Estimates for ideal, clean interfaces

Ti8Se3(20-1) with a nickel monoaluminide (110) overlayer / surrogate r2SCAN+rVV10 / work of separation W_sep: 3.4 J m-2